Task: estimate the ML-DFT-r2SCAN result for CsTh2As2P in No. 164.
Answer: estimated band gap 0.96 eV

Q: What does ML-DFT-r2SCAN give for amorphous Al46Ca40Si14 oxide (remark: a learned potential made the glass)?
A: The static dielectric constant is 9.4.